Output of a DFT surrogate for materials that may not exist

When PrCu4B (P6/mmm) is calculated with ML-DFT-r2SCAN, the hyperbolic window width is 0.000 eV.
When Hf2TiNi4P4 (Pm) is calculated with ML-DFT-r2SCAN, the hyperbolic window width is 0.000 eV.
When Mg2PtIn8 (P4/mmm) is calculated with ML-DFT-r2SCAN, the hyperbolic window width is 0.000 eV.
We ran ML-DFT-r2SCAN on Ag2RuAu6 (C2/m) and found that its hyperbolic window width is 0.000 eV.
When Sc6Pt2Al (Immm) is calculated with ML-DFT-r2SCAN, the hyperbolic window width is 0.000 eV.
When Co3Ni12Pd5Pt3N2 (P-1) is calculated with ML-DFT-r2SCAN, the hyperbolic window width is 0.000 eV.
When BaMg4Ta5Ge3 (P4/nmm) is calculated with ML-DFT-r2SCAN, the hyperbolic window width is 0.000 eV.
When Ta2Ir2Au (P4/mbm) is calculated with ML-DFT-r2SCAN, the hyperbolic window width is 0.000 eV.
We ran ML-DFT-r2SCAN on CrCoRhIr (Pmm2) and found that its hyperbolic window width is 0.000 eV.
When RhIr2Al (R-3m) is calculated with ML-DFT-r2SCAN, the hyperbolic window width is 0.000 eV.
We ran ML-DFT-r2SCAN on NbPd9As2 (P4/mmm) and found that its hyperbolic window width is 0.000 eV.
When Sr3CaCo4Ge16 (Pbam) is calculated with ML-DFT-r2SCAN, the hyperbolic window width is 0.000 eV.
We ran ML-DFT-r2SCAN on Eu2CuSi3 (Fmmm) and found that its hyperbolic window width is 0.000 eV.
We ran ML-r²SCAN+rVV10 on Y5GaTe4 (I4/m) and found that its hyperbolic window width is 0.000 eV.
We ran ML-DFT-r2SCAN on YSc2Cu2Ga2 (R-3m) and found that its hyperbolic window width is 0.000 eV.
When Be3Ge2 (P4_32_12) is calculated with ML-DFT-r2SCAN, the hyperbolic window width is 0.000 eV.
We ran ML-DFT-r2SCAN on Ta9Ti12Ga3Sn4 (P3m1) and found that its hyperbolic window width is 0.000 eV.
We ran ML-DFT-r2SCAN on Ba5Ag6Zn (Immm) and found that its hyperbolic window width is 0.000 eV.
When TaNb2Si2 (R-3) is calculated with ML-DFT-r2SCAN, the hyperbolic window width is 0.000 eV.
We ran ML-DFT-r2SCAN on YTi7N3 (Amm2) and found that its hyperbolic window width is 0.000 eV.
We ran ML-DFT-r2SCAN on Y2NiGa16 (R3m) and found that its hyperbolic window width is 0.000 eV.
We ran ML-DFT-r2SCAN on Zr4HfZn (C2) and found that its hyperbolic window width is 0.000 eV.
When In2CuAu4Al (R-3m) is calculated with ML-DFT-r2SCAN, the hyperbolic window width is 0.000 eV.
When Ba4Al2CuAg (P-6m2) is calculated with ML-r²SCAN+rVV10, the hyperbolic window width is 0.000 eV.